compound & symmetry & system & method & remark & result \\
\hline
Ba2MnPtNi6 & R-3m & - & ML-r²SCAN & - & states at Fermi level with spin-orbit coupling 0.72 per eV per atom \\
Ba$_{4}$Ta$_{14}$Nb$_{10}$IrPt$_{2}$ & Fdd2 & - & ML-r²SCAN & - & states at the Fermi level 0.89 per eV per atom \\
lanthanum scandate (LaScO$_{3}$) & R-3c & - & ML-r²SCAN & - & hole polaron binding 234 meV \\
Y$_{3}$CuSiS$_{7}$ & P6$_{3}$ & temp. 300 K & ML-r²SCAN & - & lattice thermal diffusivity 1.27 mm²/s \\
MgGa$_{4}$S$_{7}$ & P-3m1 & - & ML-r2SCAN+rVV10 & - & density 3.44 g/cm³ \\
AgPtGaO$_{4}$ & Imma & - & ML-HSE & - & electronic polarisability 12.0 Å³ per formula unit \\
barium cadmium tantalate (Ba$_{3}$CdTa$_{2}$O$_{9}$) & P-3m1 & - & ML-r2SCAN shifted to the HSE06 gap & - & direct absorption at 589 nm 0.0 per μm \\
Ca$_{2}$RuGe$_{2}$ & C2/m & - & ML-r²SCAN & - & lowest plasma frequency 1.72 eV \\
LaWAsO & P4/nmm & - & ML-r²SCAN & - & universal anisotropy index 0.80 \\
Rb$_{2}$Sr$_{3}$Cl$_{8}$ & C2/m & - & ML-HSE & - & electronic polarisability 32.9 Å³ per formula unit \\
ScZrC & F-43m & neutral C vacancy defect & ML-r²SCAN & - & change of the net moment by a vacancy 0.000 μB \\
Fe$_{3}$SiSn$_{2}$ & Cm & - & ML-r²SCAN & - & elastic constant (C66) 59.2 GPa \\
V3Mn3Ir2 & Pmmm & - & ML-r²SCAN & - & spin polarisation of current -2 % \\
SrCaAg4 & Imm2 & - & ML-r²SCAN & - & lowest plasmon 6.9 eV \\
BaU$_{3}$FeCuNi$_{9}$ & P-6m2 & - & ML-r²SCAN & - & absorption of a small sphere in water (700 to 1350 nm) 3.80 μm²/μm³ \\
LaSn$_{2}$Ni & Cmcm & - & ML-r²SCAN & - & lowest plasma frequency 3.08 eV \\
SrCuYSe$_{3}$ & P2$_{1}$/m & substitutional Mg on the Sr site, growth conditions giving the lowest defect formation energy & ML-r2SCAN with HSE06 band edges & further charges may be stable & formation energy with Fermi level at valence band top (charge -1) 2.95 eV \\
Ca$_{4}$Ge$_{3}$In & R-3m & - & ML-r²SCAN & - & cohesive energy with spin-orbit coupling 3.34 eV/atom \\
Ca2YMg5 & I4/mmm & - & ML-r²SCAN & probably metallic, and in good metals electrons carry most of the heat & minimum lattice thermal conductivity 0.662 W/(m K) \\
RbNb3O8 & Cmcm & - & ML-DD-r2SCANH with spin-orbit coupling & - & excess of the least direct gap over the band gap by DD-r2SCANH 0.128 eV \\
CaSc$_{4}$In$_{5}$ & P4/mmm & - & ML-r²SCAN & - & bulk over shear modulus 2.57 \\
PrNiIn$_{2}$ & Cmmm & - & ML-r²SCAN & - & Debye temperature 259 K \\
rhombohedral barium orthovanadate (0001) covered by tetragonal lead fluorobromide (001) & - & - & ML-r2SCAN+rVV10 & - & shortest distance across 3.46 Å \\
SrLa$_{2}$Mg & P-4m2 & - & ML-r²SCAN & - & reflectance (550 nm) 63.4 % \\
ZnCo$_{2}$Ce & P6$_{3}$/mmc & - & ML-r²SCAN & - & states at Fermi level with spin-orbit coupling 0.83 per eV per atom \\
Tb$_{2}$CaO$_{2}$ & I4/mmm & - & ML-r²SCAN & - & reflectance (650 nm) 49.1 % \\
Na$_{2}$BiSbS$_{4}$ & P2/m & - & ML-r2SCAN+rVV10 shifted to the HSE06 gap & - & efficiency of an ideal solar cell 0.5 μm thick by direct absorption 13.8 % \\
Ag$_{2}$EuWO$_{4}$(PO$_{4}$) & Ibca & - & ML-r2SCAN shifted to the HSE06 gap & - & direct absorption at 589 nm 0.0 per μm \\
La$_{14}$YbSn & P4/mmm & - & ML-r²SCAN & - & interband ε2 (1.5 eV) 32.7 \\
Ca3Zn8Ni7Ge2Te4 & C2/m & - & ML-r²SCAN & - & colour CIELAB (L*) 74.1 \\
Ca3Tl6CuPt3 & Cmcm & - & ML-r²SCAN & - & colour CIELAB (L*) 81.7 \\
NiCo$_{5}$ & Pmmn & - & ML-r²SCAN & - & resistivity times mean free path 7.3 ×10⁻¹⁶ Ω m² \\